Estimated by a model fitted to DFT

I41/amd Sn(100) on C2/c Nb2O5(001); estimated r2SCAN+rVV10 (remark: this method failed a lab check: work of separation); interfacial work of separation 0.4 J m⁻²